Surrogate-model predictions

compound  method  remark  static relative permittivity
amorphous (ZrO$_2$)$_{0.453}$(HfO$_2$)$_{0.442}$(La$_2$O$_3$)$_{0.105}$  ML-r2SCAN meta-GGA  a learned potential made the glass  22.3
amorphous Ge$_{14}$As$_5$S$_{81}$ (at.%)  ML-r2SCAN meta-GGA  a learned potential made the glass  5.43
amorphous Ge$_{28}$As$_{31}$Te$_{19}$Se$_{22}$ (at.%)  ML-r2SCAN meta-GGA  a learned potential made the glass  16.9
amorphous Si$_{46}$Sb$_{12}$Te$_{15}$Se$_{27}$ (at.%)  ML-r2SCAN meta-GGA  a learned potential made the glass  12.1